Machine-learning estimates, not calculations

| Formula | Symmetry | System | Theory | Remark | Result |
|---|---|---|---|---|---|
| θ-Al2O3 | C2/m, No. 12 | Mg_Al–C_i | estimated HSE | shallow levels aren't counted | double acceptor level (−1/−2) below E_c 1.13 eV |
| polar orthorhombic HfO2 | Pca21, No. 29 | Lu_Hf–Mg_Hf | ML-HSE | - | association energy (> 0 is attractive) for Fermi energy at mid-gap -0.27 eV |